Estimated by a model fitted to DFT

film of VH2 (111) [Fm-3m] on LaMg (110) [Pm-3m]
functional: estimated r²SCAN+rVV10
W_sep: 2 J m-2

film of HfTe5 (010) [Cmcm] on TaAs (103) [I41md]
functional: estimated r²SCAN+rVV10
W_sep: 0.4 J m-2

film of Ac (100) [Fm-3m] on Ca (100) [Fm-3m]
functional: estimated r²SCAN+rVV10
W_sep: 1.3 J m-2

P63/mmc BN(0001) on Fd-3m C(100)
functional: estimated r²SCAN+rVV10
W_sep: 1.2 J m-2

film of MgIn2S4 (100) [Fd-3m] on Ca3Ti2O7 (100) [Cmc21]
functional: estimated r²SCAN+rVV10
W_sep: 0.6 J m-2

film of Li2O (111) [Fm-3m] on ScAl3N4 (010) [Cm] [wurtzite (11-20)]
functional: estimated r²SCAN+rVV10
W_sep: 1.4 J m-2

Mg(0001) on SrMoO4(001) (scheelite structure)
functional: estimated r²SCAN+rVV10
remark: this method failed a lab check: a work of adhesion's change between two substrates
W_sep: 0.5 J m-2

P4/mmm MnIr(110) on Cmcm BaPd(111)
functional: estimated r²SCAN+rVV10
W_sep: 2.4 J m-2

film of BaAg2 (011) [Imma] on InPO4 (001) [Cmcm]
functional: estimated r²SCAN+rVV10
remark: this method failed a lab check: work of separation
W_sep: 2.6 J m-2

Pa-3 PdSb2(111) on Pmmn RuB2(100)
functional: estimated r²SCAN+rVV10
W_sep: 2.7 J m-2

Fd-3m Pd13Te3(100) on Fm-3m Al(100)
functional: estimated r²SCAN+rVV10
W_sep: 4 J m-2

P63/mcm Y5Si3(0001) on Fm-3m Au(111)
functional: estimated r²SCAN+rVV10
W_sep: 3.2 J m-2

P4/nmm CaHCl(001) on R-3m RbLaSe2(11-20)
functional: estimated r²SCAN+rVV10
W_sep: 0.2 J m-2

film of NiAl (110) [Pm-3m] on SrPd5 (11-21) [P6/mmm]
functional: estimated r²SCAN+rVV10
W_sep: 3 J m-2

R-3c GaBO3(10-11) on R-3c AlF3(01-12)
functional: estimated r²SCAN+rVV10
W_sep: 0.9 J m-2

film of YZn (111) [Pm-3m] on Y5Ge3 (0001) [P63/mcm]
functional: estimated r²SCAN+rVV10
W_sep: 2.5 J m-2

film of Zr5Si3 (0001) [P63/mcm] on LiPd (0001) [P-6m2]
functional: estimated r²SCAN+rVV10
W_sep: 3.6 J m-2

film of TiSe (10-10) [P63/mmc] on MoO2 (001) [P42/mnm]
functional: estimated r²SCAN+rVV10
W_sep: 1.8 J m-2

film of CoSn (10-10) [P6/mmm] on CrB4 (100) [Pnnm]
functional: estimated r²SCAN+rVV10
W_sep: 3.5 J m-2

film of Y2C3 (100) [I-43d] on NdS (100) [Fm-3m]
functional: estimated r²SCAN+rVV10
W_sep: 1.3 J m-2

R-3m NaLuS2(10-14) on Cmc21 Bi2GeO5(100)
functional: estimated r²SCAN+rVV10
W_sep: 1.1 J m-2

film of Ga (001) [Cmce] on Si (111) [Fd-3m]
functional: estimated r²SCAN+rVV10
remark: this method failed a lab check: work of separation
W_sep: 2 J m-2

film of LiF (100) [Fm-3m] on TlInS2 (10-12) [P63/mmc]
functional: estimated r²SCAN+rVV10
W_sep: 0.2 J m-2

film of Zr5Al3C (0001) [P63/mcm] on HfB2 (0001) [P6/mmm]
functional: estimated r²SCAN+rVV10
W_sep: 5.4 J m-2